Output of a DFT surrogate for known or invented materials (not calculations)

[ML-r2SCAN] Mg4AlGa2Ir3Rh4 (P21/m): product of resistivity and electron mean free path along the least favourable axis = 17 ×10⁻¹⁶ Ω m²
[ML-HSE06] MgHg2Se3 (Pban): predicted direct band gap = 1.3 eV
[ML-r2SCAN] RhSiGe (P4mm): imaginary part of the dielectric function at 633 nm = 13
[ML-r2SCAN] Co3Al2Ge3 (P-1): single-crystal elastic constant C11 = 253 GPa